- CaMn2SnO6 (P2_1/m): ML-r2SCAN+U distance to the next conduction band of its spin 0.42 eV
- Ba2Li3TcP2N8 (P2/m): ML-r2SCAN + spin-orbit coupling r2SCAN gap with the coupling 1.46 eV
- Sr3Ac4Dy6Te20Pd2 (Pnma): ML-r2SCAN+rVV10 shifted to the HSE06 gap onset of direct absorption at 1 per μm 1.30 eV
- C8H17AuF2N3O2P (P-1): ML-HSE06 predicted band gap with spin-orbit coupling 4.63 eV